Surrogate-model predictions

| Crystal | Space group | System | Method | Remark | Result |
|---|---|---|---|---|---|
| zinc-blende SiGe | F-43m | Ca on Ge's site next to Ga on Si's site, an ordered alloy | surrogate HSE06 hybrid DFT | shallow levels aren't counted | E(0/-1) - E$_{VBM}$ 0.38 eV |
| Si (silicon) | - | Na$_{Si}$-S$_{Si}$ associate | ML-HSE06 hybrid DFT | - | binding energy E$_{b}$ for Fermi level in the middle of the gap (positive means attraction) 2.35 eV |
| C | Fd-3m | N on C's site next to interstitial Cl | ML-HSE06 hybrid DFT | shallow levels aren't counted | E(+1/0) - E$_{VBM}$ 1.96 eV |
| C-type scandia | - | F$_{O}$-Ge$_{Sc}$ associate | estimated HSE06 hybrid DFT | - | binding energy E$_{b}$ for (F$_{O}$-Ge$_{Sc}$)′′′′ formed from F$_{O}$′ + Ge$_{Sc}$′′′ (positive means attraction) 1.04 eV |